Approximate values: calculated results with some random noise added.

Property: binding energy E_b for neutral pair from neutral constituents (> 0 is attractive); system: a vacancy on the O sublattice neighboring a vacancy on the O sublattice in tetragonal zirconium(IV) silicate (ZrSiO4) (I41/amd); approximate HSE06 hybrid DFT value: 0.6 eV.
We report the approximate HSE06 hybrid DFT binding energy E_b for E_F = E_v + E_g/2 (> 0 is attractive) for Zr on In's site next to a vacancy of In in bixbyite In2O3 (Ia-3) (remark: the host may rearrange around Zr_In–v_In(+1)) as about 0.58 eV.
With exchange and correlation described by approximate r²SCAN+rVV10 with HSE06 band edges, the p-type SBH for Pm-3m RuAl(100) on I41/a SrAu2O4(101) (remark: this method failed a lab check: a barrier's change between two metals on one substrate) is 2.13 eV.
Approximate HSE06 hybrid DFT | As replacing Si neighboring Ge replacing Si in 4H-carborundum | binding energy E_b for neutral pair from neutral constituents (> 0 is attractive) | 0.48 eV
